Note: every value here is a machine-learned estimate of the named method's result; none was calculated or measured. Some random noise has been added.

Going by surrogate HSE06 hybrid DFT, the pair binding energy (positive means attraction) for neutral pair from neutral constituents for C on P's site next to Sb on P's site in zinc-blende InP (F-43m) should be about 0.40 eV.
For reference, the surrogate HSE06 hybrid DFT binding energy of the complex (positive means attraction) for neutral defects for rhenium incorporated on the aluminum sublattice next to zinc in an interstitial position in θ-Al<sub>2</sub>O<sub>3</sub> is about 0.4 eV.
For the molybdenum–tantalum complex (Mo_i–Ta_i) in rutile O2Ti (P4_2/mnm), the pairing energy (neutral pair from neutral constituents, positive if bound) at the surrogate HSE06 hybrid DFT level of theory is -0.44 eV.
Checked the surrogate HSE06 hybrid DFT pair binding energy (isolated defects minus complex) for neutral pair from neutral constituents for the complex formed by an interstitial nickel atom and an antimony-for-oxygen substitution in baddeleyite (ZrO₂) and got 2.4 eV.
For a system consisting of the Ti_Hf–Va_Hf center in zircon-type HfSiO4, the surrogate HSE06 hybrid DFT pairing energy (neutral defects, positive means attraction) is 0.40 eV.
When the (Br<sub>Se</sub>–Li<sub>i</sub>) defect complex in zinc blende ZnSe is treated with surrogate HSE06 hybrid DFT, the binding energy (positive if they attract) (between neutral defects) is about 0.5 eV.
Result for the Cu_{i}–S_{O} center in rutile germanium oxide (P4_2/mnm, no. 136), surrogate HSE06 hybrid DFT level, binding energy (positive if they attract) (between neutral defects): 0.31 eV.
The surrogate HSE06 hybrid DFT functional places the binding energy (positive if they attract) (between neutral defects) for a Sc–Nb defect pair (Sc_In–Nb_Ga) in CuAu-type In0.5Ga0.5As (ordered mixed crystal) at 0.33 eV.
If you need the binding energy E_b (> 0 is attractive) for neutral defects for a Fe–Sb defect pair (Fe_Si–Sb_Si) in β-Si3N4, surrogate HSE06 hybrid DFT gives 4.5 eV.
At the surrogate HSE06 hybrid DFT level, the binding energy (positive if they attract) (between neutral defects) for W on Si's site next to interstitial Ni in 4H-SiC (P63mc) is 2.6 eV.
